Surrogate-model predictions

Pnma Sr$_{2}$Ge(001)/P3$_{1}$21 AlPO$_{4}$(0001) interface; ML-r²SCAN+rVV10; ideal work of separation (W$_{sep}$): 2.2 J m⁻²
Pm$\bar{3}$m Po(100)/Pnma GeS(001) interface; ML-r²SCAN+rVV10 (remark: this method failed a lab check: work of separation); ideal work of separation (W$_{sep}$): 0.31 J m⁻²
I4$_{1}$/amd LuVO$_{4}$(100)/Fm$\bar{3}$m HfO$_{2}$(111) interface; ML-r²SCAN+rVV10; ideal work of separation (W$_{sep}$): 1.3 J m⁻²
Im$\bar{3}$m V(100)/I4/mcm Mo$_{5}$Si$_{3}$(100) interface; ML-r²SCAN+rVV10; ideal work of separation (W$_{sep}$): 4.88 J m⁻²
Fm$\bar{3}$m PtSn$_{2}$(111)/Pm$\bar{3}$m NbIr$_{3}$(111) interface; ML-r²SCAN+rVV10; ideal work of separation (W$_{sep}$): 2.81 J m⁻²
I$\bar{4}$ Zr$_{3}$Te(110)/Pnma PrScO$_{3}$(001) interface; ML-r²SCAN+rVV10 (remark: this method failed a lab check: work of separation); ideal work of separation (W$_{sep}$): 2.06 J m⁻²
Fm$\bar{3}$m HfN(100)/P$\bar{6}$m2 GaSe(0001) interface; ML-r²SCAN+rVV10 (remark: this method failed a lab check: work of separation); ideal work of separation (W$_{sep}$): 1.02 J m⁻²
Pbam PbZrO3(001) on I41/a BaWO4(001); ML-r²SCAN+rVV10; ideal work of separation (W$_{sep}$): 1.45 J m⁻²
Fm$\bar{3}$m VH$_{2}$(111)/Fm$\bar{3}$m YSb(100) interface; ML-r²SCAN+rVV10; ideal work of separation (W$_{sep}$): 1.22 J m⁻²
P4/mmm CuAu(101) on P63/mmc Ru(10-10); ML-r²SCAN+rVV10; ideal work of separation (W$_{sep}$): 3.68 J m⁻²
Pm$\bar{3}$m ZrRu(100)/Pm$\bar{3}$m Cu$_{3}$Au(100) interface; ML-r²SCAN+rVV10; ideal work of separation (W$_{sep}$): 3.63 J m⁻²
Fddd TiSi2(010) on Pmmn RuB2(001); ML-r²SCAN+rVV10; ideal work of separation (W$_{sep}$): 3.78 J m⁻²
P$\bar{4}$2$_{1}$m BaTe$_{3}$(100)/P$\bar{4}$2$_{1}$m BaS$_{3}$(100) interface; ML-r²SCAN+rVV10; ideal work of separation (W$_{sep}$): 0.44 J m⁻²
Pmc2$_{1}$ AlGaN$_{2}$(110) [wurtzite (10-10)]/4H SiC(10$\bar{1}$0) interface; ML-r²SCAN+rVV10; ideal work of separation (W$_{sep}$): 2.78 J m⁻²
Pm$\bar{3}$n Mo$_{3}$Si(100)/P4$_{2}$/mnm MoO$_{2}$(001) interface; ML-r²SCAN+rVV10; ideal work of separation (W$_{sep}$): 3.39 J m⁻²
Fm$\bar{3}$m Ni(111)/R$\bar{3}$m Ca$_{2}$Pt$_{3}$O$_{8}$(0001) interface; ML-r²SCAN+rVV10 (remark: this method failed a lab check: work of separation); ideal work of separation (W$_{sep}$): 0.71 J m⁻²